ML-DFT (r2SCAN) predicts that Ca8AuGa2 [C2/m] has a solar absorptance of an opaque sample of 42.4 %. ML-DFT (r2SCAN) gives Li4P2O6 [P-3m1] a splitting between the lowest and second-lowest conduction bands of 0.83 eV. ML-DFT (r2SCAN) gives Y3Cr2Ge3 [Cmcm] an imaginary part of the dielectric constant due to interband transitions at 0.5 eV of 29.1. ML-DFT (r2SCAN) gives Mg3VON3 [R3m] a magnetization M of 0.000 Bohr magnetons per atom. ML-DFT (r2SCAN) gives Rb2Mg3S4 [Ibam] a summed IR intensity ΣI_IR of 2509 km/mol. ML-r2SCAN+rVV10 gives Ti8Al4CCs3 [P-3m1] a volume of 23.2 Å³/atom. ML-r2SCAN+rVV10 predicts that K2CaSnCl6 [R-3] has a predicted E_g (with SOC) of 3.83 eV. ML-r2SCAN+rVV10 predicts that a dysprosium oxide (110)/scandium oxide (110) stack has a shortest interatomic distance across the interface of 2.08 angstrom. ML-hybrid DFT (HSE06) gives Tl2Si4As12Se27 [P2/m] a predicted E_g (with SOC) of 1.60 eV. ML-DFT (r2SCAN) predicts that Al11Co2TeW3I2N11 [P-4m2] has a volume of 14.9 Å³/atom. ML-DFT (r2SCAN) predicts that DyCr2Si2 [I4/mmm] has an elastic tensor component C12 of 71 GPa. ML-r2SCAN+U gives Al2Ga2TeMoO12 [C2] a spacing of the two lowest conduction bands in the spin channel of the CBM of 0.19 eV.